# Surrogate-model predictions

ML-r²SCAN+rVV10 with HSE06 band edges run on CsN3(110) (I4/mcm) deposited on Ag3PS4(100) (Pmn2_1) finished: VBM of CsN3 relative to Ag3PS4 = 0.02 eV